Within ML-r²SCAN, Ba5Cd3Hg2O10 (P3m1) is found to have an ε_inf of 4.15.
Within ML-r2SCAN and r2SCAN+rVV10, CaCl3H3O (Pnma) is found to have an ε_inf of 2.63.
SrTe2Tl2 (R-3m) was studied in ML-r²SCAN, where its electronic dielectric permittivity εel (r2SCAN meta-GGA) equals 8.4.
Within ML-r²SCAN, P3PaSr2 (C2/c) is found to have an electronic dielectric permittivity εel (r2SCAN meta-GGA) of 10.7.
Within ML-r2SCANh, La2Mg3N4 (P21/c) is found to have an ε_inf of 6.44.
Cu5FeO4 (P-1) was studied in ML-r2SCAN+U, where its ε_inf equals 7.68.
Within ML-r²SCAN, AsKLiNa (P-3m1) is found to have an ε_inf of 5.89.
cesium cadmium fluoride (Pm-3m) was studied in ML-r²SCAN, where its ε_inf equals 2.50.